Surrogate-model predictions

When I-4 Zr3Te(101) covered by Pnma IrSi(010) is calculated with ML-estimated r2SCAN+rVV10, the work of separation is 3.55 J/m².

We ran ML-estimated r2SCAN+rVV10 on Fm-3m Cu(111) covered by I4_1/amd YSi2(101) and found that its work of separation is 2.41 J/m².

When P6_3/mcm Hf5Ge3(10-10) covered by R-3c LaCuO3(11-20) is calculated with ML-estimated r2SCAN+rVV10, the work of separation is 6.35 J/m².

We ran ML-estimated r2SCAN+rVV10 on Pnma SnSe(100) covered by C2/m Nb6C5(11-1) (remark: this method failed a lab check: work of separation) and found that its work of separation is 1.77 J/m².